Estimates for ideal, clean interfaces

Cmcm CaSO4(100) on Cmce LaOS(110) by surrogate r2SCAN+rVV10 => work per unit area to separate the interface into two free surfaces 0.7 J/m2
MnF₂ (101) covered by SrMg₂Bi₂ (101̄1) by surrogate r2SCAN+rVV10 => work per unit area to separate the interface into two free surfaces 0.8 J/m2